# Values estimated by a neural network for materials that may not exist (not simulated directly)

compound, space group, functional, CBM effective mass [m_e]
ZrY2S5, "Cmmm, no. 65", ML-r2SCAN+rVV10, 0.7